# Neural-network predictions for possibly hypothetical materials (not simulated directly)

Task: estimate the ML-r2SCAN+rVV10 result for the Pb₂ZrTiO₆(110) (I4mm) [perovskite (100)]/Cu₂ZnSnS₄(100) (I-4) interface (remark: this method failed a lab check).
Answer: work of separation 0.42 J/m²